Estimates for ideal, clean interfaces

ML-predicted r2SCAN+rVV10 run on hexagonal CuS(0001)/tetragonal WO3(001) interface (remark: this method failed a lab check: work of separation) finished: work of separation = 0.7 J/m²